Surrogate-model predictions

| crystal | functional | remark | ideal work of separation [J/m2] |
|---|---|---|---|
| hexagonal Ti2AlC(0001)/tetragonal Bi2O2Te(112) interface | surrogate r2SCAN+rVV10 | this method failed a lab check: work of separation | 4.4 |
| orthorhombic LaGaO3(001)/orthorhombic LaCrO3(100) interface | surrogate r2SCAN+rVV10 | - | 3.3 |
| Pd(001) on MgB-ended MgB2(10−14) (aluminium diboride structure) | surrogate r2SCAN+rVV10 | this method has passed no lab check, and failed one on pairs that react | 3.7 |
| pyrochlore Bi2Ru2O7(111)/trigonal TiSe2(0001) interface | surrogate r2SCAN+rVV10 | - | 0.9 |
| vacancy-ordered double perovskite Cs2ZrCl6(110)/tetragonal Ag4SiO4(111) interface | surrogate r2SCAN+rVV10 | - | 0.4 |
| Fm-3m Ni(110) on P42/mnm TaO2(100) | surrogate r2SCAN+rVV10 | - | 2 |
| B2 YAg(100)/rhombohedral RbTbS2(10-14) interface | surrogate r2SCAN+rVV10 | this method failed a lab check: work of separation | 1.4 |
| monoclinic XeF4(10-2)/rhombohedral NaLuS2(10-14) interface | surrogate r2SCAN+rVV10 | - | 0.8 |
| ZrSi2-type HfGe2(010)/trigonal SrSb2O6(10-12) interface | surrogate r2SCAN+rVV10 | this method failed a lab check: work of separation | 2.3 |
| tetragonal Ta2Si(101)/tetragonal MoO2(100) interface | surrogate r2SCAN+rVV10 | - | 2.5 |
| cubic LaRh2(100)/TiO2(112) [I41/amd] interface | surrogate r2SCAN+rVV10 | this method failed a lab check: work of separation | 1.8 |
| fcc Cu(110)/tetragonal Cu2ZnGeSe4(001) interface | surrogate r2SCAN+rVV10 | this method failed a lab check: work of separation | 1.5 |
| Ce(001)–Nb2O5(100) interface | surrogate r2SCAN+rVV10 | this method failed a lab check: a work of adhesion's change between two substrates | 2.5 |
| P63/mmc AuSn(0001) on F-43m GaN(110) | surrogate r2SCAN+rVV10 | this method failed a lab check: work of separation | 1.3 |
| hexagonal BaAg5(10-10)/tetragonal CdAs2(110) interface | surrogate r2SCAN+rVV10 | this method failed a lab check: work of separation | 1.4 |
| perovskite NdRhO3(001)/cubic RbAu(110) interface | surrogate r2SCAN+rVV10 | - | 1.3 |
| Pmmn CuTe(001) on I-42d MgGeP2(001) | surrogate r2SCAN+rVV10 | this method failed a lab check: work of separation | 0.3 |
| phase III KNO3(11-20)/orthorhombic RuAs2(010) interface | surrogate r2SCAN+rVV10 | - | 0.7 |
| mullite-type Bi2Al4O9(010)/orthorhombic La2TiO5(100) interface | surrogate r2SCAN+rVV10 | - | 0.7 |
| Cmce Ga(001) on Pm-3m TiRe(110) | surrogate r2SCAN+rVV10 | - | 3.8 |
| Fm-3m ZrO2(111) on R-3m AgScO2(0001) | surrogate r2SCAN+rVV10 | - | 1 |
| tetragonal FePt(101)/Heusler Co2FeSi(110) interface | surrogate r2SCAN+rVV10 | - | 4.3 |
| β-Mo2N(100)/rhombohedral Sr2NBr(10-14) interface | surrogate r2SCAN+rVV10 | this method failed a lab check: work of separation | 1.3 |
| cubic SrHg(110)/fcc Au(100) interface | surrogate r2SCAN+rVV10 | - | 2.3 |